ML-r2SCAN meta-GGA gives tetragonal Al5PdSr (space group P4/mmm, no. 123) a formation energy of -0.32 eV/atom. ML-r2SCAN+rVV10 gives monoclinic CeH2Br6 (space group C2/c, no. 15) a formation energy of -1.06 eV/atom. ML-r2SCAN meta-GGA predicts that Zr6Tc3Mo2Pd (space group P63/mmc) has a formation energy of -0.36 eV/atom. ML-r2SCAN meta-GGA gives Zr8Co2O (space group C2/m) a formation energy of -0.58 eV/atom. ML-r2SCAN meta-GGA predicts that orthorhombic BiSbPAu3 (space group Cmm2, no. 35) has a formation energy of 0.03 eV/atom. ML-GGA-PBEsol predicts that Zr3N4 (space group I-43d) has a formation energy of -1.69 eV/atom. ML-r2SCAN meta-GGA gives monoclinic Al2Au8Sc (space group C2/m, no. 12) a formation energy of -0.39 eV/atom. ML-r2SCAN meta-GGA gives tetragonal ZnSi2O5 (space group I4_122, no. 98) a formation energy of -2.63 eV/atom.